According to an ML model of a dielectric-dependent hybrid + SOC, the β-Al₁.₂₅In₀.₂₅Ga₀.₅O₃/β-Al₀.₅In₀.₂₅Ga₁.₂₅O₃ heterojunction, coherently strained to (−201)-oriented β-In₀.₅Ga₁.₅O₃ (remark: this method failed a lab check) has an E_c(second layer) - E_c(first layer) of -0.44 eV.

At the ML model of a dielectric-dependent hybrid + SOC level, the BaSn₀.₂₅Hf₀.₇₅O₃/PbSnO₃ heterojunction, coherently strained to (001)-oriented SrTiO₃ (remark: this method failed a lab check) shows an E_c(second layer) - E_c(first layer) of -2.24 eV.

At the ML model of a dielectric-dependent hybrid + SOC level, Ba0.5Sr0.5HfO3/BaZr0.5Ti0.5O3 on KTaO3(001) (remark: this method failed a lab check) shows an E_c(second layer) - E_c(first layer) of -1.50 eV.

At the ML model of a dielectric-dependent hybrid + SOC level, the LaSc₀.₇₅Al₀.₂₅O₃/BaTi₀.₅Sn₀.₅O₃ heterojunction, coherently strained to (001)-oriented K₀.₅Ag₀.₅TaO₃ (remark: this method failed a lab check) shows an E_c(second layer) - E_c(first layer) of -1.51 eV.

According to an ML model of a dielectric-dependent hybrid + SOC, the PbTiO₃/KNbO₃ heterojunction, coherently strained to (001)-oriented K₀.₅Ag₀.₅NbO₃ (remark: this method failed a lab check) has an E_c(second layer) - E_c(first layer) of -0.49 eV.

At the ML model of a dielectric-dependent hybrid + SOC level, the PbZrO₃/Ba₀.₅Sr₀.₅Sn₀.₅Ti₀.₅O₃ heterojunction, coherently strained to (001)-oriented Sr₀.₅Ca₀.₅HfO₃ (remark: this method failed a lab check) shows an E_c(second layer) - E_c(first layer) of 0.54 eV.

According to an ML model of a dielectric-dependent hybrid + SOC, the β-AlGaO₃/β-Al₀.₇₅In₀.₅Ga₀.₇₅O₃ heterojunction, coherently strained to (−201)-oriented β-Al₀.₂₅Ga₁.₇₅O₃ (remark: this method failed a lab check) has an E_c(second layer) - E_c(first layer) of -0.70 eV.

At the ML model of a dielectric-dependent hybrid + SOC level, the KNbO₃/Ca₀.₅Pb₀.₅Hf₀.₂₅Ge₀.₇₅O₃ heterojunction, coherently strained to (001)-oriented K₀.₅Ag₀.₅TaO₃ (remark: this method failed a lab check) shows an E_c(second layer) - E_c(first layer) of 1.52 eV.

At the ML model of a dielectric-dependent hybrid + SOC level, the SrTi₀.₂₅Hf₀.₇₅O₃/Sr₀.₅Ba₀.₅HfO₃ heterojunction, coherently strained to (001)-oriented PbSnO₃ (remark: this method failed a lab check) shows an E_c(second layer) - E_c(first layer) of 0.98 eV.

At the ML model of a dielectric-dependent hybrid + SOC level, the BaTiO₃/La₀.₅Bi₀.₅Al₀.₂₅Sc₀.₇₅O₃ heterojunction, coherently strained to (001)-oriented SrTiO₃ (remark: this method failed a lab check) shows an E_c(second layer) - E_c(first layer) of 1.19 eV.

At the ML model of a dielectric-dependent hybrid + SOC level, the PbTi₀.₂₅Sn₀.₇₅O₃/Sr₀.₅Ba₀.₅TiO₃ heterojunction, coherently strained to (001)-oriented SrTiO₃ (remark: this method failed a lab check) shows an E_c(second layer) - E_c(first layer) of -0.46 eV.

According to an ML model of a dielectric-dependent hybrid + SOC, the Sr₀.₅Ba₀.₅ZrO₃/Ba₀.₅Pb₀.₅Hf₀.₂₅Sn₀.₇₅O₃ heterojunction, coherently strained to (001)-oriented BaSnO₃ (remark: this method failed a lab check) has an E_c(second layer) - E_c(first layer) of -0.85 eV.

At the ML model of a dielectric-dependent hybrid + SOC level, BaTiO3/PbSnO3 on Sr0.5Ca0.5ZrO3(001) (remark: this method failed a lab check) shows an E_c(second layer) - E_c(first layer) of 0.20 eV.

At the ML model of a dielectric-dependent hybrid + SOC level, β-Al0.75In0.5Ga0.75O3/β-Al1.5Ga0.5O3 on β-Al0.25In0.25Ga1.5O3(010) (remark: this method failed a lab check) shows an E_c(second layer) - E_c(first layer) of 1.42 eV.

According to an ML model of a dielectric-dependent hybrid + SOC, the PbHf₀.₇₅Zr₀.₂₅O₃/SrHfO₃ heterojunction, coherently strained to (001)-oriented KTa₀.₂₅Sb₀.₇₅O₃ (remark: this method failed a lab check) has an E_c(second layer) - E_c(first layer) of 2.10 eV.

At the ML model of a dielectric-dependent hybrid + SOC level, the Sr₀.₅Ba₀.₅HfO₃/SrZrO₃ heterojunction, coherently strained to (001)-oriented PbHfO₃ (remark: this method failed a lab check) shows an E_c(second layer) - E_c(first layer) of -0.15 eV.

According to an ML model of a dielectric-dependent hybrid + SOC, the LaIn₀.₂₅Sc₀.₇₅O₃/Bi₀.₅Y₀.₅ScO₃ heterojunction, coherently strained to (001)-oriented GdScO₃ (remark: this method failed a lab check) has an E_c(second layer) - E_c(first layer) of -1.38 eV.

At the ML model of a dielectric-dependent hybrid + SOC level, the β-Ga₀.₇₅Al₁.₂₅O₃/β-Ga₁.₇₅In₀.₂₅O₃ heterojunction, coherently strained to (001)-oriented β-Al₀.₅Ga₁.₅O₃ (remark: this method failed a lab check) shows an E_c(second layer) - E_c(first layer) of -1.35 eV.

According to an ML model of a dielectric-dependent hybrid + SOC, the SrTiO₃/CaSnO₃ heterojunction, coherently strained to (001)-oriented Ba₀.₅Pb₀.₅TiO₃ (remark: this method failed a lab check) has an E_c(second layer) - E_c(first layer) of 0.42 eV.

At the ML model of a dielectric-dependent hybrid + SOC level, the NaNb₀.₇₅Ta₀.₂₅O₃/Ba₀.₅Pb₀.₅Zr₀.₇₅Ti₀.₂₅O₃ heterojunction, coherently strained to (001)-oriented BaSnO₃ (remark: this method failed a lab check) shows an E_c(second layer) - E_c(first layer) of 1.00 eV.

According to an ML model of a dielectric-dependent hybrid + SOC, the Ca₀.₅Ba₀.₅TiO₃/KNb₀.₇₅Ta₀.₂₅O₃ heterojunction, coherently strained to (001)-oriented KTa₀.₅Sb₀.₅O₃ (remark: this method failed a lab check) has an E_c(second layer) - E_c(first layer) of -0.50 eV.

According to an ML model of a dielectric-dependent hybrid + SOC, SrTiO3/PbSnO3 on SrTiO3(001) (remark: this method failed a lab check) has an E_c(second layer) - E_c(first layer) of 0.08 eV.

According to an ML model of a dielectric-dependent hybrid + SOC, BaTiO3/K0.5Ag0.5TaO3 on KTa0.25Nb0.75O3(001) (remark: this method failed a lab check) has an E_c(second layer) - E_c(first layer) of 0.30 eV.

At the ML model of a dielectric-dependent hybrid + SOC level, the AgNbO₃/LaScO₃ heterojunction, coherently strained to (001)-oriented CaZr₀.₅Ge₀.₅O₃ (remark: this method failed a lab check) shows an E_c(second layer) - E_c(first layer) of 3.21 eV.

At the ML model of a dielectric-dependent hybrid + SOC level, the PbTi₀.₇₅Hf₀.₂₅O₃/Sr₀.₅Ba₀.₅TiO₃ heterojunction, coherently strained to (001)-oriented PbTiO₃ (remark: this method failed a lab check) shows an E_c(second layer) - E_c(first layer) of 0.04 eV.

At the ML model of a dielectric-dependent hybrid + SOC level, Sr0.5Pb0.5Zr0.25Ge0.75O3/KNbO3 on CaZrO3(001) (remark: this method failed a lab check) shows an E_c(second layer) - E_c(first layer) of -1.29 eV.

At the ML model of a dielectric-dependent hybrid + SOC level, the β-Ga₁.₂₅Al₀.₇₅O₃/β-Ga₀.₅Al₁.₅O₃ heterojunction, coherently strained to (−201)-oriented β-In₀.₂₅Ga₁.₇₅O₃ (remark: this method failed a lab check) shows an E_c(second layer) - E_c(first layer) of 0.61 eV.

At the ML model of a dielectric-dependent hybrid + SOC level, the NaNb₀.₇₅Ta₀.₂₅O₃/Ba₀.₅Sr₀.₅Hf₀.₂₅Ti₀.₇₅O₃ heterojunction, coherently strained to (001)-oriented Ca₀.₅Pb₀.₅Sn₀.₅Ti₀.₅O₃ (remark: this method failed a lab check) shows an E_c(second layer) - E_c(first layer) of 0.21 eV.

According to an ML model of a dielectric-dependent hybrid + SOC, the PbZrO₃/Ba₀.₅Ca₀.₅Zr₀.₂₅Hf₀.₇₅O₃ heterojunction, coherently strained to (001)-oriented KNbO₃ (remark: this method failed a lab check) has an E_c(second layer) - E_c(first layer) of 1.52 eV.

According to an ML model of a dielectric-dependent hybrid + SOC, the SrGe₀.₇₅Zr₀.₂₅O₃/KSbO₃ heterojunction, coherently strained to (001)-oriented NaTaO₃ (remark: this method failed a lab check) has an E_c(second layer) - E_c(first layer) of -3.67 eV.

According to an ML model of a dielectric-dependent hybrid + SOC, the PbGe₀.₇₅Zr₀.₂₅O₃/AgTaO₃ heterojunction, coherently strained to (001)-oriented SrTiO₃ (remark: this method failed a lab check) has an E_c(second layer) - E_c(first layer) of -0.06 eV.

At the ML model of a dielectric-dependent hybrid + SOC level, β-Al0.5In0.25Ga1.25O3/β-Al1.5In0.5O3 on β-Ga2O3(010) (remark: this method failed a lab check) shows an E_c(second layer) - E_c(first layer) of 0.58 eV.